Pd₃SrMg₄ [P4/mmm]
functional: ML-DFT (r2SCAN)
Ranganathan–Ostoja-Starzewski anisotropy index: 0.5

Ca₃B₇C₁₁ [Amm2]
functional: ML-DFT (r2SCAN)
root-mean-square Fermi velocity: 5.5 ×10⁵ m/s

lithium nickel phosphate [Cc]
functional: ML-r2SCAN+U
estimated bandgap volume deformation potential αV: -1.4 eV

SrCa₂Ga₂Ge₂ [Immm]
functional: ML-DFT (r2SCAN)
elastic constant C44: 32 GPa